Surrogate-model predictions

| compound | functional | remark | result |
|---|---|---|---|
| P-3m1 ZrSe2(0001) on I-42d CuAlS2(110) | ML-r2SCAN+rVV10 | - | separation work 0.2 J/m^2 |
| Li-terminated LiAlO$_2$ (101) (γ-LiAlO2 type) with an Au (111) overlayer | ML-r2SCAN+rVV10 | this method failed a lab check: a work of adhesion's change between two substrates | ideal work of separation (W$_{sep}$) 0.5 J/m^2 |
| rhombohedral MgPSe$_3$ (0001) covered by cubic DyH$_2$ (111) | ML-r2SCAN+rVV10 | this method failed a lab check: work of separation | separation work 1.1 J/m^2 |
| tetragonal Ti$_4$O$_5$ (101) covered by trigonal SiTe$_2$ (0001) | ML-r2SCAN+rVV10 | - | separation work 2.8 J/m^2 |